Machine-learning estimates, not calculations

Compound & Space group & Case & Method & Result \\
\hline
monoclinic HfO2 & P21/c & Ba substituting for Hf with Be occupying one Hf site as its nearest neighbour & ML-predicted HSE06 & defect-pair binding energy for Ba_Hf(0) + Be_Hf(0) → Ba_Hf–Be_Hf(0) 2.59 eV \\
c-Si & - & one Mg atom in place of a host Si atom in the first coordination shell of the B_Si substitutional defect & ML-predicted HSE06 & pair binding energy for a Fermi level at mid-gap 0.34 eV \\
wurtzite GaN & - & In on Ga's site next to Y on Ga's site & surrogate HSE06 & charge-neutral pair binding energy -0.05 eV \\